Compound  Space group  System  Theory  Remark  Result
Pt3AgP  C2/m  (310) surface  ML-r2SCAN meta-GGA  -  surface energy σ 1.2 J/m²
amorphous Sb64Se22Te14  -  -  ML-r²SCAN+rVV10  a learned potential made the glass  E_form 0.0 eV/atom
C24H46Cl2P2S  P-1  -  ML-r²SCAN+rVV10  -  electron effective mass 7 m_e
RuAl(110) on LaInO3(010) (orthorhombic perovskite structure)  -  -  ML-r²SCAN+rVV10  this method failed a lab check  interface separation energy 2.5 J/m²